Estimated by a model fitted to DFT

{"compound": "zinc-blende InP", "space_group": "F-43m", "system": "F on P's site next to a vacancy of In", "method": "surrogate HSE", "binding energy (positive if they attract) (F_P(+2) + v_In(-2) → F_P–v_In(0)) [eV]": 2.58}
{"compound": "monoclinic HfO2", "space_group": "P21/c", "system": "Cu on Hf's site next to interstitial O", "method": "ML-predicted HSE", "remark": "shallow levels aren't counted", "transition level above valence band (0/-1) [eV]": 1.38}